Machine-learning estimates, not calculations

With ML-estimated HSE06 hybrid DFT, we obtain for a defect pair of a missing Si atom and As incorporated on the C sublattice in 4H-SiC (space group P6_3mc, hexagonal) a pairing energy (positive = bound) for neutral pair from neutral constituents of 4.85 eV.
Calculations on C on Ga's site next to interstitial K in wurtzite GaN (space group P63mc) with ML-HSE06 hybrid DFT yield a pairing energy (positive = bound) for C_Ga (q = +1) + K_i (q = +1) + 2 e⁻ -> (C_Ga-K_i) (q = 0) of 1.05 eV.
With surrogate HSE06 hybrid DFT, we obtain for a defect pair of a Li interstitial defect and a Li interstitial defect in Ge a pairing energy (positive = bound) for Li_i (q = +1) + Li_i (q = +1) + 2 e⁻ -> (Li_i-Li_i) (q = 0) of 0 eV.
Calculations on a defect pair of a Zn interstitial and Cl incorporated on the O sublattice in ZnO with ML-HSE06 hybrid DFT yield a pairing energy (positive = bound) for n-type limit, EF = Ec of -0.62 eV.
Calculations on a defect pair of Ta incorporated on the In sublattice and Cd incorporated on the In sublattice in InP with ML-estimated HSE06 hybrid DFT yield a pairing energy (positive = bound) for EF = Ev + Eg/2 of 0.61 eV.
With ML-estimated HSE06 hybrid DFT, we obtain for a defect pair of Zr incorporated on the La sublattice and Sc incorporated on the La sublattice in A-type La2O3 a pairing energy (positive = bound) for Sc_La (q = 0) + Zr_La (q = -1) -> (Sc_La-Zr_La) (q = -1) of 0.25 eV.
Calculations on a defect pair of a Be interstitial defect and Zn incorporated on the Al sublattice in sapphire (Al2O3) with estimated HSE06 hybrid DFT yield a pairing energy (positive = bound) for neutral pair from neutral constituents of 5.09 eV.
Calculations on Cd on Hf's site next to Sc on Hf's site in HfZrO4 (space group Pc) (an ordered alloy) with surrogate HSE06 hybrid DFT yield a pairing energy (positive = bound) for Cd_Hf (q = +1) + Sc_Hf (q = 0) -> (Cd_Hf-Sc_Hf) (q = +1) of 0.75 eV.
Calculations on Mg on Y's site next to Sn on Y's site in cubic Y2O3 (space group Ia-3) with estimated HSE06 hybrid DFT yield a pairing energy (positive = bound) for Mg_Y (q = 0) + Sn_Y (q = +1) -> (Mg_Y-Sn_Y) (q = +1) of 0.36 eV.
With ML-predicted HSE06 hybrid DFT, we obtain for a defect pair of a Cl interstitial defect and Hf incorporated on the La sublattice in rhombohedral LaAlO3 a pairing energy (positive = bound) for Hf_La (q = +1) + Cl_i (q = +1) -> (Hf_La-Cl_i) (q = +2) of 0.43 eV.
With ML-HSE06 hybrid DFT, we obtain for a defect pair of Zn incorporated on the Al sublattice and Br incorporated on the N sublattice in AlN a pairing energy (positive = bound) for neutral pair from neutral constituents of 4.5 eV.
Calculations on a defect pair of Mo incorporated on the W sublattice and Cd incorporated on the W sublattice in 2H-WSe2 with surrogate HSE06 hybrid DFT yield a pairing energy (positive = bound) for Cd_W (q = -1) + Mo_W (q = 0) -> (Cd_W-Mo_W) (q = -1) of 0.01 eV.
With ML-estimated HSE06 hybrid DFT, we obtain for a defect pair of a missing In atom and an In-on-Zn antisite in monoclinic InGaZnO4 (space group P2/m, monoclinic) (ordered alloy structure) a pairing energy (positive = bound) for In_Zn (q = +1) + v_In (q = -3) -> (In_Zn-v_In) (q = -2) of 1 eV.
Calculations on a defect pair of a Fe interstitial defect and P incorporated on the Hf sublattice in ferroelectric orthorhombic HfO2 with surrogate HSE06 hybrid DFT yield a pairing energy (positive = bound) for P_Hf (q = +1) + Fe_i (q = +1) -> (P_Hf-Fe_i) (q = +2) of 0.73 eV.
With surrogate HSE06 hybrid DFT, we obtain for Ca on Zr's site next to interstitial N in ZrSiO4 (space group I41/amd) a pairing energy (positive = bound) for Ca_Zr (q = -2) + N_i (q = +1) -> (Ca_Zr-N_i) (q = -1) of 1.45 eV.
Calculations on a defect pair of Zn incorporated on the Zr sublattice and C incorporated on the Zr sublattice in baddeleyite (ZrO2) with surrogate HSE06 hybrid DFT yield a pairing energy (positive = bound) for C_Zr (q = +2) + Zn_Zr (q = +1) -> (C_Zr-Zn_Zr) (q = +3) of 1.11 eV.
Calculations on a defect pair of Ti incorporated on the Mo sublattice and Ti incorporated on the Mo sublattice in molybdenite (MoS2) (space group P6_3/mmc, hexagonal) with ML-HSE06 hybrid DFT yield a pairing energy (positive = bound) for Ti_Mo (q = -1) + Ti_Mo (q = -1) -> (Ti_Mo-Ti_Mo) (q = -2) of -0.04 eV.
With estimated HSE06 hybrid DFT, we obtain for a defect pair of a substitutional F atom and a substitutional Au atom in Si a pairing energy (positive = bound) for Au_Si (q = -1) + F_Si (q = +1) -> (Au_Si-F_Si) (q = 0) of 2.33 eV.
With ML-estimated HSE06 hybrid DFT, we obtain for a defect pair of a Cr interstitial defect and a missing F atom in fluorite CaF2 a pairing energy (positive = bound) for v_F (q = -1) + Cr_i (q = 0) -> (v_F-Cr_i) (q = -1) of 1.09 eV.
With ML-predicted HSE06 hybrid DFT, we obtain for a defect pair of K incorporated on the Ti sublattice and F incorporated on the O sublattice in rutile (TiO2) a pairing energy (positive = bound) for F_O (q = +1) + K_Ti (q = -3) -> (F_O-K_Ti) (q = -2) of 0.49 eV.
Calculations on a vacancy of N next to interstitial O in beta-Si3N4 (space group P63/m) with ML-estimated HSE06 hybrid DFT yield a pairing energy (positive = bound) for v_N (q = +1) + O_i (q = -2) -> (v_N-O_i) (q = -1) of 4.12 eV.
Calculations on a defect pair of a missing Ga atom and C incorporated on the Ga sublattice in β-Ga2O3 (space group C2/m, monoclinic) with estimated HSE06 hybrid DFT yield a pairing energy (positive = bound) for Fermi level at the host's own trapped hole's level of 0.39 eV.
Calculations on a defect pair of a Co interstitial defect and Mg incorporated on the Ge sublattice in alpha-quartz GeO2 with ML-HSE06 hybrid DFT yield a pairing energy (positive = bound) for Mg_Ge (q = 0) + Co_i (q = +2) -> (Mg_Ge-Co_i) (q = +2) of 1.41 eV.
Calculations on a defect pair of Ba incorporated on the In sublattice and Ag incorporated on the In sublattice in bixbyite In2O3 with surrogate HSE06 hybrid DFT yield a pairing energy (positive = bound) for Ag_In (q = +1) + Ba_In (q = 0) -> (Ag_In-Ba_In) (q = +1) of 0.88 eV.
Calculations on a defect pair of Fe incorporated on the Cu sublattice and Cl incorporated on the O sublattice in cuprite Cu2O with estimated HSE06 hybrid DFT yield a pairing energy (positive = bound) for Cl_O (q = +1) + Fe_Cu (q = 0) -> (Cl_O-Fe_Cu) (q = +1) of 0.27 eV.
Calculations on a defect pair of F incorporated on the Se sublattice and F incorporated on the Se sublattice in ZnSe with ML-HSE06 hybrid DFT yield a pairing energy (positive = bound) for F_Se (q = +1) + F_Se (q = +1) -> (F_Se-F_Se) (q = +2) of 0.08 eV.
Calculations on a defect pair of a Mn interstitial defect and Fe incorporated on the Ga sublattice in GaAs with estimated HSE06 hybrid DFT yield a pairing energy (positive = bound) for Fe_Ga (q = -1) + Mn_i (q = +1) -> (Fe_Ga-Mn_i) (q = 0) of 0.8 eV.
Calculations on Cd on Si's site next to interstitial F in α-quartz SiO2 (space group P3221) with surrogate HSE06 hybrid DFT yield a pairing energy (positive = bound) for n-type limit, EF = Ec of -1.15 eV.
Calculations on a defect pair of Nb incorporated on the Cd sublattice and In incorporated on the Cd sublattice in CdTe with ML-predicted HSE06 hybrid DFT yield a pairing energy (positive = bound) for In_Cd (q = +1) + Nb_Cd (q = +1) -> (In_Cd-Nb_Cd) (q = +2) of -0.18 eV.
Calculations on a defect pair of Sn incorporated on the Ge sublattice and Bi incorporated on the Si sublattice in zinc-blende SiGe (ordered alloy structure) with estimated HSE06 hybrid DFT yield a pairing energy (positive = bound) for Bi_Si (q = -1) + Sn_Ge (q = 0) -> (Bi_Si-Sn_Ge) (q = -1) of 0.03 eV.
With surrogate HSE06 hybrid DFT, we obtain for a defect pair of a substitutional vanadium atom and a substitutional Ge atom in diamond (C) a pairing energy (positive = bound) for Ge_C (q = 0) + vanadium_C (q = -1) -> (Ge_C-vanadium_C) (q = -1) of -0.97 eV.
With ML-HSE06 hybrid DFT, we obtain for As on O's site next to N on O's site in HfSiO4 (space group I41/amd) a pairing energy (positive = bound) for neutral pair from neutral constituents of 1.79 eV.